Machine-learning estimates, not calculations

With estimated HSE06, we obtain for cadmium replacing a hafnium atom paired with a molybdenum atom occupying a hafnium site in monoclinic HfO2 in P21/c (remark: shallow levels aren't counted) a transition level below conduction band (-2/-3) of 0.67 eV.

Calculations on a Te_C substitution next to an extra, interstitial Na atom in 4H-SiC with ML-estimated HSE06 yield a pair binding energy for a Fermi level at the conduction band's bottom of 0.46 eV.

Calculations on Be substituting for Ga in the first coordination shell of an extra N atom between lattice sites in wurtzite GaN with ML-predicted HSE06 (remark: shallow levels aren't counted) yield a transition level for +2/+1 relative to the VBM of 0.87 eV.

Calculations on a single Al atom replacing Zn and Ba at a site normally held by Zn side by side in wurtzite ZnO with ML-predicted HSE06 yield a binding energy when E_F lies at the conduction band's bottom of 0.14 eV.

With ML-predicted HSE06, we obtain for Br replacing a N atom next to an Al atom at an interstitial site in wurtzite AlN in P63mc (remark: shallow levels aren't counted) a 0/-1 level, VBM-referenced of 5.07 eV.

Calculations on Y on Hf's site next to a vacancy of Hf in zircon-type HfSiO4 with ML-predicted HSE06 yield a binding energy (positive if they attract) (Y_Hf(-1) + v_Hf(-2) → Y_Hf–v_Hf(-3)) of -0.38 eV.

Calculations on a nearest-neighbor pair of iron replacing a gallium atom and a carbon atom occupying an oxygen site in β-Ga2O3 with ML-estimated HSE06 (remark: shallow levels aren't counted) yield a ε(0/-1) referenced to the valence band edge of 3.59 eV.

Calculations on molybdenum substituting for tungsten paired with rhenium replacing a tungsten atom in 2H-WSe2 with estimated HSE06 yield a binding energy (positive if they attract) (between neutral defects) of -0.12 eV.

Calculations on a complex of Lu at a site normally held by Zr and an interstitial O atom at nearest-neighbour separation in monoclinic ZrO2 in P21/c with surrogate HSE06 yield a binding energy when E_F lies at mid-gap of 0 eV.

With ML-HSE06, we obtain for the 1NN complex of the N-on-P substitution with a single C atom replacing Ga in zinc-blende GaP in F-43m a binding energy (attraction positive) for C_Ga(+1) + N_P(0) → C_Ga–N_P(+1) of 0.14 eV.

With estimated HSE06, we obtain for a Bi atom occupying a Ge site paired with an extra, interstitial Cl atom in diamond-cubic Ge in Fd-3m a binding energy (positive if they attract) (Fermi level at the valence band's top) of -0.25 eV.

Calculations on Cl on O's site next to interstitial Cu in α-Al2O3 in R-3c with estimated HSE06 (remark: shallow levels aren't counted) yield a ε(+3/+2) measured down from the conduction band edge of 5.82 eV.